AlGa2In2 in P4/mbm, no. 127 by ML-DFT-r2SCAN -> transverse wave speed c_T 1.22 km s⁻¹